According to ML-r²SCAN, the (103) surface of Hf3Sc2Ti2N4 (I4/mmm) has a surface energy of 1.9 J/m².

According to ML-r²SCAN, the (001) surface of BaZnPtTe3 (Pmn21) has a surface energy of 0.3 J/m².

At the ML-r2SCAN+rVV10 level, a (10-12) slab of BiGaSbO6 (P-31c, #163) shows a surface energy of 1.0 J/m².

According to ML-r²SCAN, a (111) slab of Ti2NbGe2 (P4/mbm, #127) has a surface energy of 2.1 J/m².